## CuPt2Y8 (space group C2/m, No. 12)
ML-r2SCAN results
Drude plasma energy ħΩ_p: 1.99 eV

## ThTe3 homobilayer
ML-r2SCAN+rVV10 results
remark: this method failed a lab check
work of separation W_sep: 0.294 J m-2

## Ir3CoO6 (space group P2/m, No. 10)
ML-r2SCAN results
bulk modulus: 235 GPa

## WMn2O6 (space group P-421m, No. 113)
ML-r2SCAN+U results
estimated band-gap energy: 0.62 eV

## Pt6FeV2 (space group P-1, No. 2)
ML-r2SCAN results
Drude plasma energy ħΩ_p: 2.97 eV

## PbCs2I2Br4 (space group I4/mmm, No. 139)
ML-r2SCAN+rVV10 results
effective mass of electrons: 0.274 m₀

## VHg2O4 (space group P21/c, No. 14)
ML-r2SCAN+U results
effective mass of a hole (m*h): 1.58 m₀

## MgWO4(−111) with a TiN(001) overlayer
ML-r2SCAN+rVV10 results
remark: this method failed a lab check
W_sep: 1.10 J m-2

## C16H10BrNO4 (space group P-1, No. 2)
ML-r2SCAN results
effective mass of a hole (m*h): 8.7 m₀

## Mg8BiIr7Cl48 (space group R-3)
ML-r2SCAN results
ΔEf: -1.25 eV atom⁻¹

## amorphous Mg37Si36Al27 oxide
ML-r2SCAN results
remark: a learned potential made the glass
static relative permittivity εr: 7.28

## Cu4PbBaO8 (space group Cmmm, No. 65)
ML-r2SCAN results
rigidity modulus: 38.0 GPa

## amorphous SiO2/HfO2 with a dipole layer of Ta oxide (10.9×10¹⁴ cations/cm²)
ML-r2SCAN results
remark: a learned potential made the glass; this method failed a lab check; the HfO2 is largely crystalline
gate threshold voltage shift: -0.220 V

## strontium dibromide (space group Pbca, No. 61)
ML-r2SCAN results
remark: without LO-TO splitting
ω_max(Γ): 162 1/cm

## La5Cu3Te3PdO5 (space group P1)
ML-r2SCAN results
high-frequency dielectric constant ε∞: 9.4

## In16Sr7Sb2P14S (space group P63/mmc, No. 194)
ML-HSE06+D3 results
ΔEf: -0.67 eV atom⁻¹

## BeNa4P2 (space group R-3m, No. 166)
ML-r2SCAN+rVV10 results
effective mass of electrons: 0.29 m₀

## WMo2Nb45 (space group Imm2, No. 44)
ML-r2SCAN results
Drude plasma energy ħΩ_p: 6.31 eV

## Ga4Y3Ca (space group P4/mmm, No. 123)
ML-r2SCAN results
Drude plasma energy ħΩ_p: 4.17 eV

## TeMoAs2S2 (space group Cmcm, No. 63)
ML-r2SCANh results
high-frequency dielectric constant ε∞: 11.9

## CdZnMnMgTe4(010) (space group Pmc21, No. 26)
ML-r2SCAN+rVV10 results
surface formation energy: 0.37 J m-2

## BP(110) with a Sb(0001) overlayer
ML-r2SCAN+rVV10 results
remark: this method failed a lab check
W_sep: 0.57 J m-2

## CaSiTeO5 (space group C2/c)
ML-r2SCAN+U results
remark: without LO-TO splitting
ω_max(Γ): 961 1/cm

## melt-quenched amorphous silicon yttrium titanium oxynitride (Y/(Si+Y+Ti) = 0.26, Ti/(Si+Y+Ti) = 0.12, N/(N+O) = 0.23)
ML-r2SCAN results
remark: a learned potential made the glass
form. energy: -2.70 eV atom⁻¹